Estimates, from a fitted model

For each compound: ML-estimated hardness H [GPa]; ML-estimated thermal conductivity [W/(m K)]; ML-estimated elastic modulus [GPa]; ML-estimated melting point [K]; ML-estimated formation enthalpy [eV/atom]
HfTiMo = 3.7, 19.9, 120, 1900, -0.12
PrIr0.01Tl0.99 = 0.8, 12.3, 47, 1386, -0.52
SnFe$_7$ = 4.3, 19.8, 170, 1448, 0.00
EuTlSbS$_3$ = 0.9, 0.66, 38, 1029, -1.0
Ti$_{0.53}$Zr$_{0.47}$B$_2$ (P6/mmm, #191) = 24, 107, 550, 3394, -1.1
CoH6Se7Hg9 = 0.72, 0.477, 27, 594, -0.09
Ta$_{1.44}$Mo$_{2.56}$ (Im$\bar{3}$m, #229) = 4.6, 133, 280, 2878, -0.16
C3HfTiW = 26, 16.9, 480, 3149, -0.76
Ce0.2Tb0.8N = 15, 3.37, 230, 2556, -1.8
Ti$_{0.12}$Mo$_{0.88}$C = 24, 29.5, 510, 2653, -0.28
Bi1.8Sb0.2Pt = 4.8, 6.3, 100, 1036, -0.31
Y0.99Ta0.01 = 0.40, 13.1, 63, 1753, -0.08
NbGaRu = 7.9, 8.5, 220, 1767, -0.42
Cr$_{0.77}$Fe$_{0.23}$ = 6.4, 8.7, 280, 1724, 0.08
La$_3$Ni$_{13.53}$B$_{1.47}$ = 6.4, 21.0, 160, 1555, -0.30
Li$_2$BrNO$_3$ = 0.56, 1.45, 29, 605, -1.1
EuNb$_4$Se$_8$ = 3.9, 1.64, 100, 1762, -1.2
Ce$_{0.9}$Sm$_{0.1}$O$_{1.85}$ = 9, 7.6, 210, 2670, -3.8
V$_5$Ge$_2$Sn = 6.5, 4.90, 190, 1727, -0.35
B$_{10.8}$Ga$_{1.2}$Ho = 29, 43.2, 360, 2141, -0.29
AsNiTe (C2/c, #15) = 5.9, 22.6, 130, 1103, -0.28
Si$_6$Al$_{11}$Pt$_6$ = 7.4, 24.2, 180, 1394, -0.66
Sr2Br = 0.9, 3.44, 27, 1235, -1.3
Fe$_2$SnTe$_3$N$_2$O$_{15}$ = 4.9, 2.65, 78, 951, -1.1
NdRh3In = 4.0, 15.4, 120, 1671, -0.59
H$_4$NO$_4$F = 0.21, 1.28, 19, 295, -0.55
LiHo$_{0.5}$Pr$_{0.5}$Ge = 3.9, 2.00, 110, 1561, -0.76
CsInCuSe$_3$ = 1.3, 0.67, 31, 1036, -0.8
MoB$_4$ = 33, 78, 538, 2467, -0.29
LaAl$_3$Ni = 5.6, 24.0, 130, 1490, -0.60
YN6 = 2.4, 4.58, 61, 857, -0.04